# Surrogate-model predictions for possibly hypothetical materials (not first-principles results)

We ran ML-r²SCAN on CdZnTe2 (001) covered by TiCu2Al and found that its interfacial energy is 0.87 J m-2.
We ran ML-r2SCAN+rVV10 on the CoPt (101) (P4/mmm)/CoAsS (010) (Pca21) interface (remark: this method failed a lab check) and found that its interfacial work of separation is 2.21 J m-2.
When orthorhombic NaFr2(NH)(NH2) in Pnma is calculated with ML-r²SCAN, the estimated bandgap is 1.22 eV.
When ZnTe (001) covered by ScAs is calculated with ML-r2SCAN with HSE06 band edges (remark: this method failed a lab check), the n-type Schottky barrier is 1.12 eV.
We ran ML-r²SCAN on tetragonal Lu2WO6 in P42/mnm and found that its κ_L (avg., isotopically pure, 300 K, r2SCAN-BTE) is 9.3 W/(m K).
We ran ML-r²SCAN on the tetragonal PrPd2Si2(201) surface in P4/nmm and found that its E_surf is 1.39 J m-2.
We ran ML-r²SCAN on largely disordered BeHf on amorphous HfO2 (remark: a learned potential made the glass; this method failed a lab check) and found that its effective metal work function is 3.54 eV.
When hexagonal Hf2Ge in P63/mmc is calculated with ML-r²SCAN, the modulus of rigidity is 73 GPa.
We ran ML-r²SCAN on AuAl5Si4 in Pmma and found that its bulk resistivity at room temperature is 33.0 μΩ-cm.
When amorphous SbSe (atomic ratio Sb:Se = 21:79) is calculated with ML-r2SCAN+rVV10 (remark: a learned potential made the glass), the mass density is 4.80 g/cc.
When rhombohedral Al6Ge3As2 in R-3m is calculated with ML-r²SCAN (remark: without LO-TO splitting), the maximum zone-center phonon frequency (no LO-TO splitting) is 387 1/cm.
When rhombohedral Y2CS in R-3m is calculated with ML-r²SCAN, the Drude plasma frequency is 0.57 eV.
We ran ML-r2SCAN+rVV10 with HSE06 band edges on a P-site vacancy (VP) in cubic In7GaP8 in F-43m (in the growth environment that most promotes this defect) (remark: further charges may be stable) and found that its defect formation energy with E_F halfway between the VBM and CBM is 1.76 eV.
When amorphous Sn19.1Mg14.5Y2.3Ta2.3O61.8 is calculated with an ML model of a learned potential, the mass density is 4.59 g/cc.
When AlAs0.5Sb0.5/In0.0625Al0.9375Sb on MgSe0.3125Te0.6875(001) is calculated with ML-HSE06+SOC (remark: this method failed a lab check), the CBM of In0.0625Al0.9375Sb relative to AlAs0.5Sb0.5 is 0.45 eV.
We ran ML-r2SCAN+U+rVV10 on cubic MnBrF in Fm-3m and found that its m_h* is 1.86 m_0.
When the (111) surface of FeMnGe4 in Cmmm is calculated with ML-RPBE, the energy of oxygen adsorption with the revised Perdew–Burke–Ernzerhof (RPBE) functional is 0.02 eV.
When the orthorhombic CaGe7Bi21Rh7(110) surface in Cmcm is calculated with ML-PBEsol, the work function φ is 4.13 eV.
When single-layer PtS2 in contact with PdBi2 is calculated with ML-r2SCAN+rVV10 with HSE06 band edges (remark: this method failed a lab check), the n-type Schottky barrier is 0.61 eV.
We ran ML-r2SCAN+rVV10 on the LaAlO3 (01-12) (R-3c)/Bi2O3 (010) (P21/c) interface (remark: this method failed a lab check) and found that its interfacial work of separation is 1.35 J m-2.
We ran ML-r2SCAN+rVV10 with HSE06 band edges on the Bi (0001)–Li-terminated LiAlO2 (101) (γ-LiAlO2 type) interface and found that its n-type Schottky barrier is 3.41 eV.
When AlGaSb2 (110) covered by YIr is calculated with ML-r2SCAN with HSE06 band edges (remark: this method failed a lab check), the n-type Schottky barrier is 0.32 eV.
We ran ML-r2SCAN+rVV10 on triclinic Y3GaCuAgTe7 in P-1 (300 K) and found that its lattice contribution to thermal conductivity in the isotopically pure limit is 0.72 W/(m K).
When amorphous Si–Ti–Sc–O–N (29.6 at.% Si, 3.1 at.% Ti, 2.1 at.% Sc, 58.7 at.% O and 6.5 at.% N) is calculated with ML-r²SCAN (remark: a learned potential made the glass), the per-atom formation energy is -2.74 eV/atom.
When Ni(001) on Li2CO3(001) (zabuyelite structure) is calculated with ML-r2SCAN+rVV10 with HSE06 band edges, the n-type Schottky barrier is 3.75 eV.
We ran ML-HSE06+SOC on a Ga0.875In0.125As/In0.0625Al0.9375As0.5Sb0.5 heterostructure on InP(001) (remark: this method failed a lab check) and found that its VBM of In0.125Ga0.875As relative to In0.0625Al0.9375As0.5Sb0.5 is 0.14 eV.
We ran ML-r2SCAN+rVV10 on the CuAlS2 (101) (I-42d)/Ba2ZnBi2 (010) (Ibam) interface (remark: this method failed a lab check) and found that its interfacial work of separation is 0.75 J m-2.
We ran ML-r²SCAN on cubic CsRe2O6 in Fd-3m and found that its estimated bandgap is 0.00 eV.
We ran ML-r2SCAN+rVV10 on tetragonal K2Nb3Tl4S3Cl15 in I4mm and found that its estimated bandgap is 1.91 eV.
When orthorhombic In16GaSi7 in Cmmm is calculated with ML-PBEsol, the modulus of rigidity is 12.2 GPa.
We ran ML-r2SCAN+rVV10 on the NdB6 (111) (Pm-3m)/RbNdSe2 (0001) (R-3m) interface (remark: this method failed a lab check) and found that its interfacial work of separation is 0.26 J m-2.
When amorphous SiO2/HfO2 with an oxide layer of 75% Dy and 25% Tl is calculated with ML-r²SCAN (remark: a learned potential made the glass; this method failed a lab check; the HfO2 is largely crystalline), the threshold voltage shift is -0.589 V.